Rough figures, taken from calculations and perturbed at random.

Question: For the monoclinic Ni₃Sn₄(201̄)/chalcopyrite CaGeN₂(110) interface (remark: this method failed a lab check: a barrier's change between two metals on one substrate), what is the electron barrier in approximate r2SCAN+rVV10 with HSE06 band edges? Answer: about 2.20 eV.
For the electron barrier of V3Sb on AlN(10-10) (remark: this method failed its lab check), approximate r2SCAN with HSE06 band edges yields 1.56 eV.
Result for Pm-3m RuAl(111) on P63/mmc Na3As(0001) (remark: this method failed a lab check: a barrier's change between two metals on one substrate), approximate r2SCAN+rVV10 with HSE06 band edges level, electron barrier: about 0.04 eV.
Based on approximate r2SCAN with HSE06 band edges, the electron barrier for MgPd/H-terminated diamond(111) (remark: this method failed its lab check) is estimated at 4.11 eV.
The approximate r2SCAN with HSE06 band edges functional places the electron barrier for ScRu/6H-SiC(0001̄) (remark: this method failed its lab check) at about 2.0 eV.
The table lists the approximate r2SCAN with HSE06 band edges electron barrier for RhGe/Ge(100) as about 0.33 eV.
